Surrogate-model predictions

| Formula | Space group | System | Method | Result |
|---|---|---|---|---|
| o-hafnium(IV) oxide | Pca2₁, #29 | substitutional strontium on the hafnium site paired with interstitial nickel | ML-HSE | E_bind (> 0 is attractive) for Fermi level at the host's own trapped hole's level -0.22 eV |
| gallium mononitride (GaN) | - | substitutional strontium on the gallium site paired with interstitial beryllium | ML-estimated HSE | E_bind (> 0 is attractive) for Sr_Ga[−] + Beᵢ[2+] → (Sr_Ga–Beᵢ)[+] 1.54 eV |
| wurtzite beryllium monoxide | P6₃mc, #186 | substitutional gallium on the beryllium site paired with interstitial vanadium | ML-HSE | E_bind (> 0 is attractive) for neutral defects 2.92 eV |
| ordered Hf₀.₅Zr₀.₅O₂ | Pc, #7 | substitutional indium on the zirconium site paired with substitutional scandium on the zirconium site, chemically ordered alloy | estimated HSE | E_bind (> 0 is attractive) for Fermi level at the host's own trapped hole's level 0.72 eV |
| rutile germanium(IV) oxide | - | substitutional silver on the germanium site paired with substitutional fluorine on the oxygen site | ML-HSE | E_bind (> 0 is attractive) for Ag_Ge[−] + F_O[+] → (Ag_Ge–F_O)[0] 1.22 eV |
| elemental silicon (Si) | - | substitutional palladium impurity paired with interstitial nickel | ML-predicted HSE | E_bind (> 0 is attractive) for Pd_Si[+] + Niᵢ[0] → (Pd_Si–Niᵢ)[+] 0.41 eV |
| MgO | Fm-3m | Ga on Mg's site next to interstitial Li | ML-estimated HSE | E_bind (> 0 is attractive) for Ga_Mg[+] + Liᵢ[+] → (Ga_Mg–Liᵢ)[2+] -0.35 eV |
| β-Ga2O3 | C2/m | Sn on Ga's site next to interstitial Cl | estimated HSE | E_bind (> 0 is attractive) for Fermi level in the middle of the gap -0.5 eV |
| rutile (titanium(IV) oxide) | - | substitutional arsenic on the oxygen site paired with substitutional boron on the titanium site | ML-predicted HSE | E_bind (> 0 is attractive) for As_O[5+] + B_Ti[−] → (As_O–B_Ti)[4+] 2.39 eV |
| 4H-carborundum | - | substitutional vanadium on the silicon site paired with substitutional zirconium on the silicon site | ML-HSE | E_bind (> 0 is attractive) for Fermi level at the conduction band minimum 0.08 eV |
| germanium (Ge) | - | substitutional gold impurity paired with a substitutional tin impurity | ML-estimated HSE | E_bind (> 0 is attractive) for Au_Ge[−] + Sn_Ge[0] → (Au_Ge–Sn_Ge)[−] 0.18 eV |
| cubic diindium trioxide | - | substitutional gallium on the oxygen site paired with substitutional zirconium on the indium site | surrogate HSE | E_bind (> 0 is attractive) for Ga_O[3+] + Zr_In[+] → (Ga_O–Zr_In)[4+] -1.02 eV |
| hexagonal lanthanum sesquioxide | P-3m1, #164 | substitutional scandium on the lanthanum site paired with substitutional silicon on the lanthanum site | estimated HSE | E_bind (> 0 is attractive) for Sc_La[0] + Si_La[+] → (Sc_La–Si_La)[+] 0.33 eV |
| rhombohedral lanthanum aluminium oxide | R-3c, #167 | substitutional gallium on the aluminum site paired with interstitial chromium | ML-estimated HSE | E_bind (> 0 is attractive) for neutral defects 0.16 eV |
| h-BN | P63/mmc | Sr on B's site next to a vacancy of B | estimated HSE | E_bind (> 0 is attractive) for Fermi level in the middle of the gap 3.72 eV |
| wurtzite ZnO | P63mc | Ni on Zn's site next to Sc on Zn's site | ML-HSE | E_bind (> 0 is attractive) for neutral defects -0.03 eV |
| wurtzite AlN | P63mc | Li on Al's site next to interstitial O | ML-predicted HSE | E_bind (> 0 is attractive) for Li_Al[2−] + Oᵢ[0] → (Li_Al–Oᵢ)[2−] 0.84 eV |
| corundum (aluminum(III) oxide) | - | aluminum vacancy paired with interstitial beryllium | ML-estimated HSE | E_bind (> 0 is attractive) for V_Al[0] + Beᵢ[2+] → (V_Al–Beᵢ)[2+] 1.97 eV |
| indium gallium zinc oxide (InGaZnO₄) | P2/m, #10 | substitutional boron on the gallium site paired with substitutional phosphorus on the zinc site, chemically ordered alloy | surrogate HSE | E_bind (> 0 is attractive) for Fermi level at the conduction band minimum 0.39 eV |
| β-trisilicon tetranitride | P6₃/m, #176 | substitutional niobium on the silicon site paired with substitutional titanium on the silicon site | estimated HSE | E_bind (> 0 is attractive) for Nb_Si[0] + Ti_Si[−] → (Nb_Si–Ti_Si)[−] 0.66 eV |
| α-quartz SiO2 | P3221 | Zn on Si's site next to a vacancy of O | ML-estimated HSE | E_bind (> 0 is attractive) for neutral defects 5.59 eV |
| 2H-moly disulfide | - | interstitial iron paired with interstitial nitrogen | surrogate HSE | E_bind (> 0 is attractive) for Feᵢ[+] + Nᵢ[0] → (Feᵢ–Nᵢ)[+] 1.35 eV |
| zinc-blende GaAs | F-43m | interstitial Co next to interstitial Li | estimated HSE | E_bind (> 0 is attractive) for neutral defects -0.05 eV |
| cuprite red copper oxide | - | substitutional hafnium on the copper site paired with interstitial cobalt | ML-estimated HSE | E_bind (> 0 is attractive) for Hf_Cu[0] + Coᵢ[0] → (Hf_Cu–Coᵢ)[0] 0.87 eV |
| alpha-tin(II) oxide | P4/nmm, #129 | substitutional fluorine on the oxygen site paired with substitutional tellurium on the oxygen site | ML-predicted HSE | E_bind (> 0 is attractive) for neutral defects 0.2 eV |
| m-zirconium(IV) oxide | - | substitutional boron on the zirconium site paired with substitutional titanium on the zirconium site | ML-estimated HSE | E_bind (> 0 is attractive) for Fermi level at the conduction band minimum -0.04 eV |
| cadmium(II) telluride (CdTe) | - | substitutional phosphorus on the cadmium site paired with interstitial sodium | ML-estimated HSE | E_bind (> 0 is attractive) for Fermi level at the conduction band minimum 0.61 eV |
| zincblende Si₀.₅Ge₀.₅ | - | substitutional vanadium on the germanium site paired with interstitial hydrogen, chemically ordered alloy | ML-HSE | E_bind (> 0 is attractive) for vanadium_Ge[−] + Hᵢ[−] → (vanadium_Ge–Hᵢ)[2−] 0.01 eV |
| fluorite calcium difluoride | - | substitutional phosphorus on the calcium site paired with substitutional silicon on the calcium site | ML-estimated HSE | E_bind (> 0 is attractive) for P_Ca[3−] + Si_Ca[2−] → (P_Ca–Si_Ca)[5−] 0.94 eV |